Estimates, from a fitted model

Y<sub>6</sub>MgAl<sub>7</sub>Co<sub>2</sub>Si<sub>4</sub> is characterized by a room-temperature ML-estimated modulus of elasticity of 176 GPa.